Surrogate-model predictions

zinc blende Si₀.₅Ge₀.₅, carbon replacing germanium neighboring a silicon vacancy, an ordered alloy by surrogate HSE06 hybrid DFT (remark: shallow levels aren't counted) → donor ionization energy (+1/0) 1.06 eV
2H-tungsten diselenide, chlorine replacing selenium neighboring lithium at an interstitial site by ML-HSE06 hybrid DFT (remark: shallow levels aren't counted) → E_c − ε(+2/+1) 0.54 eV
monoclinic zirconia, carbon replacing zirconium neighboring yttrium replacing zirconium by ML-estimated HSE06 hybrid DFT (remark: shallow levels aren't counted) → donor ionization energy (+1/0) 4.48 eV
ordered Hf₀.₅Zr₀.₅O₂ (Pc), lanthanum replacing zirconium neighboring carbon at an interstitial site, an ordered alloy by surrogate HSE06 hybrid DFT (remark: shallow levels aren't counted) → E_c − ε(+3/0) 2.39 eV
alpha-gallium nitride, arsenic replacing nitrogen neighboring fluorine at an interstitial site by ML-estimated HSE06 hybrid DFT (remark: shallow levels aren't counted) → E_c − ε(+1/-1) 1.95 eV
hexagonal lanthanum oxide (P3̄m1), germanium replacing lanthanum neighboring zinc replacing lanthanum by ML-HSE06 hybrid DFT (remark: shallow levels aren't counted) → E_c − ε(-2/-4) 0.74 eV
β-gallium oxide (C2/m), strontium replacing gallium neighboring yttrium replacing gallium by estimated HSE06 hybrid DFT (remark: shallow levels aren't counted) → donor ionization energy (+1/0) 3.52 eV
beta-silicon nitride, hafnium replacing silicon neighboring manganese at an interstitial site by surrogate HSE06 hybrid DFT (remark: shallow levels aren't counted) → E_c − ε(-1/-2) 0.67 eV
m-hafnium oxide, carbon at an interstitial site neighboring manganese at an interstitial site by ML-predicted HSE06 hybrid DFT (remark: shallow levels aren't counted) → E_c − ε(+7/+6) 4.34 eV
MgO (Fm-3m), F on O's site next to interstitial Ni by surrogate HSE06 hybrid DFT (remark: shallow levels aren't counted) → E_c − ε(+2/+1) 3.12 eV
α-quartz silica (P3₂21), strontium replacing silicon neighboring lithium at an interstitial site by ML-predicted HSE06 hybrid DFT (remark: shallow levels aren't counted) → E_c − ε(+2/+1) 7.39 eV
rutile germanium dioxide, gallium replacing oxygen neighboring zirconium replacing germanium by ML-HSE06 hybrid DFT (remark: shallow levels aren't counted) → E_c − ε(+5/+3) 2.68 eV
θ-alumina, calcium replacing aluminum neighboring magnesium replacing aluminum by ML-HSE06 hybrid DFT (remark: shallow levels aren't counted) → E_c − ε(0/-1) 5.6 eV
zinc-blende GaAs (F-43m), Li on Ga's site next to Sr on Ga's site by surrogate HSE06 hybrid DFT (remark: shallow levels aren't counted) → E_c − ε(0/-1) 1.08 eV
fluorite calcium fluoride, arsenic replacing fluorine neighboring nitrogen replacing fluorine by surrogate HSE06 hybrid DFT (remark: shallow levels aren't counted) → E_c − ε(+6/+4) 8.69 eV
Cu₂O (cuprous oxide) (Pn3̄m), lutetium replacing copper neighboring zirconium replacing copper by surrogate HSE06 hybrid DFT (remark: shallow levels aren't counted) → E_c − ε(+3/+2) 1.47 eV
bixbyite indium oxide, silver replacing indium neighboring molybdenum replacing indium by estimated HSE06 hybrid DFT (remark: shallow levels aren't counted) → E_c − ε(+2/+1) 2.14 eV
rhombohedral lanthanum aluminate (R3̄c), tin replacing lanthanum neighboring zirconium replacing aluminum by ML-HSE06 hybrid DFT (remark: shallow levels aren't counted) → E_c − ε(+2/0) 1.64 eV
anatase titanium dioxide, silver replacing titanium neighboring tellurium replacing oxygen by ML-predicted HSE06 hybrid DFT (remark: shallow levels aren't counted) → E_c − ε(+3/+1) 1.77 eV
cubic BAs (F-43m), Ge on B's site next to interstitial Cu by ML-predicted HSE06 hybrid DFT (remark: shallow levels aren't counted) → E_c − ε(+2/0) 0.68 eV
CuAu-I ordered InGaAs2 (P-4m2), Ta on Ga's site next to Zn on In's site, an ordered alloy by ML-predicted HSE06 hybrid DFT (remark: shallow levels aren't counted) → donor ionization energy (+1/0) 0.01 eV
sinoite (disilicon dinitride oxide), nitrogen vacancy neighboring a nitrogen vacancy by ML-HSE06 hybrid DFT (remark: shallow levels aren't counted) → E_c − ε(0/-1) 2.78 eV
wurtzite aluminum nitride, chlorine replacing nitrogen neighboring gallium replacing aluminum by estimated HSE06 hybrid DFT (remark: shallow levels aren't counted) → E_c − ε(+2/0) 1.09 eV
bromellite (beryllium oxide), tantalum replacing beryllium neighboring an oxygen vacancy by ML-predicted HSE06 hybrid DFT (remark: shallow levels aren't counted) → E_c − ε(0/-1) 2.79 eV